## amorphous P47Ag37Ti9Al7 oxide
ML-r²SCAN results
remark: a learned potential made the glass
total dielectric constant (electronic + ionic): 9.8

## amorphous titanium niobium tungsten oxide (Nb/(Ti+Nb+W) = 0.38, W/(Ti+Nb+W) = 0.09)
ML-r²SCAN results
remark: a learned potential made the glass
total dielectric constant (electronic + ionic): 26.0

## amorphous titanium magnesium yttrium oxide (Ti$_{0.8}$Mg$_{0.14}$Y$_{0.06}$O$_{1.83}$)
ML-r²SCAN results
remark: a learned potential made the glass
total dielectric constant (electronic + ionic): 27.8

## amorphous Zn52Ge31Mo17 oxide
ML-r²SCAN results
remark: a learned potential made the glass
total dielectric constant (electronic + ionic): 11.3

## amorphous aluminum strontium lanthanum oxide (Sr/(Al+Sr+La) = 0.43, La/(Al+Sr+La) = 0.08)
ML-r²SCAN results
remark: a learned potential made the glass
total dielectric constant (electronic + ionic): 11.7

## amorphous titanium germanium lanthanum niobium oxide (Ge/(Ti+Ge+La+Nb) = 0.21, La/(Ti+Ge+La+Nb) = 0.19, Nb/(Ti+Ge+La+Nb) = 0.17)
ML-r²SCAN results
remark: a learned potential made the glass
total dielectric constant (electronic + ionic): 21.0

## amorphous SiBON (37.3 at.% Si, 3.7 at.% B, 16.5 at.% O and 42.5 at.% N)
ML-r²SCAN results
remark: a learned potential made the glass
total dielectric constant (electronic + ionic): 7.11

## amorphous SnCaOx (Sn:Ca = 91:9)
ML-r²SCAN results
remark: a learned potential made the glass
total dielectric constant (electronic + ionic): 14.4